Neural-network predictions for known or invented materials (not calculations)

We ran ML-HSE06 on GeN in P-1 and found that its predicted band gap is 1.53 eV.
When NaCoOTe in P6_3mc, #186 is calculated with ML-HSE06, the predicted band gap is 1.54 eV.